Machine-learning estimates, not calculations

ML-r²SCAN+rVV10 run on cubic MgAu(110) grown on monoclinic SrBiO₃(101̄) (remark: this method failed a lab check: work of separation) finished: work of separation W_sep = 2.21 J/m2